A fitted model's guesses for real and hypothetical materials (not calculations):

crystal  method  density [g/cm^3]
(Al2O3)0.379(SiO2)0.303(SrO)0.317 glass  an ML model of a learned potential  3.13
Si0.57Y0.31Sr0.12O1.502N0.149 glass  an ML model of a learned potential  3.61
(SiO2)0.693(Sc2O3)0.281(Y2O3)0.026 glass  an ML model of a learned potential  2.97
amorphous As87Sr10Ti3 oxide  an ML model of a learned potential  3.71
amorphous Te26Si19S55  an ML model of a learned potential  2.90
(La2O3)0.361(SiO2)0.639 glass  an ML model of a learned potential  4.70
As28Te72 glass  an ML model of a learned potential  5.59
Ge0.67Ta0.21Al0.12O1.065N0.653 glass  an ML model of a learned potential  4.89
Si15Sb15Se70 glass  an ML model of a learned potential  4.11
Si0.65Sr0.35O0.825N0.55 glass  an ML model of a learned potential  3.42
As44Se12S44 glass  an ML model of a learned potential  3.34
Ge10As25Se65 glass  an ML model of a learned potential  4.11
amorphous Al42As40Sr11Ti7 oxide  an ML model of a learned potential  3.46
amorphous Sb77La23 oxide  an ML model of a learned potential  4.89
amorphous S23Al8Se69  an ML model of a learned potential  3.52
Ga19Ge43S38 glass  an ML model of a learned potential  3.98